Estimates for ideal, clean interfaces

- tetragonal YSi2 (001) on antifluorite Rh2P (110): ML-predicted r2SCAN+rVV10 work of separation 3.2 J/m²
- tetragonal Pd4Se (001) on cubic C (110): ML-predicted r2SCAN+rVV10 (remark: this method failed a lab check: work of separation) work of separation 3.57 J/m²
- tetragonal Ti4O5 (101) on cubic NiMnSb (110): ML-predicted r2SCAN+rVV10 work of separation 2.61 J/m²
- V (110) on N-terminated TaN (0001) (tungsten carbide type): ML-predicted r2SCAN+rVV10 (remark: this method has passed no lab check, and failed one on pairs that react) work of separation 7.01 J/m²
- cubic AcH2 (111) on SiO2 (101) [P41212]: ML-predicted r2SCAN+rVV10 (remark: this method failed a lab check: work of separation) work of separation 2.52 J/m²
- P63/mmc Ti3AlC2(0001) on P2/c GdTaO4(001): ML-predicted r2SCAN+rVV10 (remark: this method failed a lab check: work of separation) work of separation 2.56 J/m²
- Pnma ZrGe(110) on Pm-3m CuAu3(100): ML-predicted r2SCAN+rVV10 work of separation 2.64 J/m²
- K (110) on fluorite-structured PbF2 (111): ML-predicted r2SCAN+rVV10 (remark: this method failed a lab check: a work of adhesion's change between two substrates) work of separation 0.59 J/m²
- cubic LaPt2 (110) on NaCl-type LaBi (100): ML-predicted r2SCAN+rVV10 work of separation 1.69 J/m²
- NaCl-type HoS (100) on tetragonal PdSe (001): ML-predicted r2SCAN+rVV10 (remark: this method failed a lab check: work of separation) work of separation 1.66 J/m²
- hexagonal C (0001) on hexagonal CrSi2 (10-10): ML-predicted r2SCAN+rVV10 (remark: this method failed a lab check: work of separation) work of separation 1.02 J/m²
- tetragonal WB (001) on NaTl-type LiGa (100): ML-predicted r2SCAN+rVV10 work of separation 2.49 J/m²
- cubic ScPt (110) on TiO2 (100) [P42/mnm]: ML-predicted r2SCAN+rVV10 (remark: this method failed a lab check: work of separation) work of separation 1.49 J/m²
- Pmmn Cu3Sn(001) on Pm-3m Ti3InN(100): ML-predicted r2SCAN+rVV10 work of separation 2.53 J/m²
- cubic Laves phase ScNi2 (110) on cubic Rb2O (110): ML-predicted r2SCAN+rVV10 (remark: this method failed a lab check: work of separation) work of separation 1.81 J/m²
- hexagonal Ti2AlC (0001) on orthorhombic HfSi (210): ML-predicted r2SCAN+rVV10 work of separation 3.74 J/m²
- cubic MgAu (110) on wurtzite-derived Mg2PN3 (100): ML-predicted r2SCAN+rVV10 (remark: this method failed a lab check: work of separation) work of separation 1.09 J/m²
- Fm-3m YH2(111) on P4/mmm PdHg(110): ML-predicted r2SCAN+rVV10 work of separation 1.83 J/m²
- L12 HfIr3 (110) on cubic V3Sb (110): ML-predicted r2SCAN+rVV10 work of separation 7.05 J/m²
- scheelite-type ZrGeO4 (001) on trigonal Nd2O2S (0001): ML-predicted r2SCAN+rVV10 work of separation 1.47 J/m²
- P63/mmc Ti2GaN(0001) on I4122 CdAs2(100): ML-predicted r2SCAN+rVV10 (remark: this method failed a lab check: work of separation) work of separation 3.25 J/m²
- cubic YPd3 (100) on tetragonal MoSi2 (001): ML-predicted r2SCAN+rVV10 work of separation 4.09 J/m²
- Im-3m Ta(111) on P6/mmm HfB2(10-11): ML-predicted r2SCAN+rVV10 work of separation 4.14 J/m²
- hexagonal MoTe2 (0001) on rhombohedral Ca2Pt3O8 (0001): ML-predicted r2SCAN+rVV10 work of separation 0.42 J/m²
- Pm-3m ScAl3(100) on P-4m2 AlInAs2(001) [zincblende (100)]: ML-predicted r2SCAN+rVV10 (remark: this method failed a lab check: work of separation) work of separation 1.58 J/m²
- cubic Pd3Sn (100) on orthorhombic PbZrO3 (100): ML-predicted r2SCAN+rVV10 (remark: this method failed a lab check: work of separation) work of separation 1.06 J/m²
- Pm-3m ScAl3(110) on Im-3m Fe(110): ML-predicted r2SCAN+rVV10 work of separation 3.72 J/m²
- P4mm BaTiO3(100) on Fm-3m Li2Te(111): ML-predicted r2SCAN+rVV10 work of separation 1.01 J/m²
- α2-Ti3Al (10-10) on TiSi2 (001) [Fddd]: ML-predicted r2SCAN+rVV10 work of separation 3.99 J/m²
- cubic LaPt2 (111) on L12 VRh3 (110): ML-predicted r2SCAN+rVV10 work of separation 3.67 J/m²
- Pm-3m PrB6(111) on P6222 TaGe2(0001): ML-predicted r2SCAN+rVV10 work of separation 2.26 J/m²
- body-centered tetragonal In (101) on orthorhombic Ir2Si (100): ML-predicted r2SCAN+rVV10 work of separation 3.26 J/m²